Machine-learning estimates, not calculations

At the ML-DFT-HSE06 level, a Ti–B defect pair (Ti_Ga–B_Ga) in gallium nitride shows a complex binding energy (positive if bound) for (B_Ga-Ti_Ga) (q = +1) from B_Ga (q = 0) + Ti_Ga (q = +1) of 0.09 eV.
According to ML-estimated DFT-HSE06, a complex of vanadium in an interstitial position and a Ge-for-C substitution in 4H-silicon carbide has a complex binding energy (positive if bound) for (Ge_C-vanadium_i) (q = +1) from Ge_C (q = 0) + vanadium_i (q = +1) of 0.46 eV.
At the ML-predicted DFT-HSE06 level, a Cu–Sb defect pair (Cu_i–Sb_Sn) in rutile tin dioxide in P42/mnm, #136 (remark: shallow levels aren't counted) shows an ε(+3/+2) − Ev of 1.07 eV.
According to ML-predicted DFT-HSE06, As on Hf's site next to Be on Hf's site in HfZrO4 in Pc (an ordered alloy) has a complex binding energy (positive if bound) for (As_Hf-Be_Hf) (q = -1) from As_Hf (q = +1) + Be_Hf (q = -2) of 0.79 eV.
At the estimated DFT-HSE06 level, an O–Mo defect pair (O_N–Mo_B) in h-boron nitride in P63/mmc, #194 (remark: shallow levels aren't counted) shows an ε(+2/+1) − Ev of 1.5 eV.
According to ML-predicted DFT-HSE06, a Pd–Pd defect pair (Pd_C–Pd_C) in diamond (carbon) has a complex binding energy (positive if bound) for (Pd_C-Pd_C) (q = +2) from Pd_C (q = +1) + Pd_C (q = +1) of 2.71 eV.
According to estimated DFT-HSE06, diffusion of the N_O-Vac_O complex in zinc oxide (-1 charge state) has a migration barrier of 2.84 eV.
At the estimated DFT-HSE06 level, a vacancy–Be defect pair (Vac_Zr–Be_Zr) in monoclinic zirconia in P21/c, #14 shows a complex binding energy (positive if bound) for (Be_Zr-Vac_Zr) (q = -6) from Be_Zr (q = -2) + Vac_Zr (q = -4) of -0.7 eV.
According to ML-predicted DFT-r2SCAN, B migration by the interstitial mechanism in GaSb in F-43m (zinc-blende, charge -1) has a migration barrier of 0.71 eV.
At the ML-DFT-r2SCAN level, Ni migration by the vacancy mechanism in HfO2 in Pca21 (polar orthorhombic, on Hf's site, paired with a vacancy of Hf, charge +2) shows a migration barrier of 2.89 eV.
At the estimated DFT-HSE06 level, a Na–Sr defect pair (Na_i–Sr_Al) in aluminum nitride shows a complex binding energy (positive if bound) for (Sr_Al-Na_i) (q = +1) from Sr_Al (q = 0) + Na_i (q = +1) of 0.49 eV.
According to estimated DFT-HSE06, a Fe–Si defect pair (Fe_i–Si_N) in beta-silicon nitride in P63/m, #176 has a complex binding energy (positive if bound) for (Si_N-Fe_i) (q = 0) from Si_N (q = -1) + Fe_i (q = +1) of 1.84 eV.
At the ML-estimated DFT-r2SCAN level, Te migration by the vacancy mechanism in La2O3 in P-3m1 (hexagonal, on O's site, paired with a vacancy of O, charge +2) shows a migration barrier of 2.21 eV.
According to ML-predicted DFT-HSE06, a vacancy of Sn next to interstitial Cl in α-SnO in P4/nmm has a complex binding energy (positive if bound) for (Vac_Sn-Cl_i) (q = 0) from Vac_Sn (q = -2) + Cl_i (q = +1) + h⁺ of 1.97 eV.
According to ML-DFT-HSE06, a N–Co defect pair (N_i–Co_i) in silicon (remark: shallow levels aren't counted) has an ε(+1/0) − Ev of 0.19 eV.
At the ML-predicted DFT-HSE06 level, Sc on Ga's site next to Si on Zn's site in InGaZnO4 in P2/m (an ordered alloy) shows a complex binding energy (positive if bound) for (Sc_Ga-Si_Zn) (q = +2) from Sc_Ga (q = 0) + Si_Zn (q = +2) of 0.1 eV.
According to surrogate DFT-r2SCAN, diffusion of the W_Cd-Vac_Cd complex in cadmium telluride (neutral) has a migration barrier of 1.7 eV.
At the ML-DFT-HSE06 level, a Be–Se defect pair (Be_i–Se_O) in wurtzite beryllium oxide in P63mc, #186 shows a complex binding energy (positive if bound) for EF at the CBM of 0.56 eV.
At the ML-DFT-HSE06 level, a Hf–Ga defect pair (Hf_In–Ga_P) in indium phosphide shows a complex binding energy (positive if bound) for (Ga_P-Hf_In) (q = +1) from Ga_P (q = 0) + Hf_In (q = +1) of 0.29 eV.
According to estimated DFT-HSE06, a Na–Bi defect pair (Na_i–Bi_Ge) in germanium (remark: shallow levels aren't counted) has an ε(+2/0) − Ev of 0.58 eV.
At the estimated DFT-HSE06 level, a Na–N defect pair (Na_i–N_i) in c-indium oxide (remark: shallow levels aren't counted) shows an ε(+2/+1) − Ev of 1.62 eV.
According to ML-DFT-HSE06, a Cr–Ta defect pair (Cr_i–Ta_Ga) in monoclinic gallium oxide has a complex binding energy (positive if bound) for (Ta_Ga-Cr_i) (q = +5) from Ta_Ga (q = +2) + Cr_i (q = +3) of -1.84 eV.
At the surrogate DFT-HSE06 level, a C–Mg defect pair (C_i–Mg_Ti) in rutile titanium dioxide (remark: shallow levels aren't counted) shows an Ec − ε(+3/+2) of 3.27 eV.
At the ML-DFT-HSE06 level, an O–K defect pair (O_i–K_i) in α-quartz silica in P3221, #154 shows a complex binding energy (positive if bound) for (K_i-O_i) (q = -1) from K_i (q = +1) + O_i (q = -2) of 3.01 eV.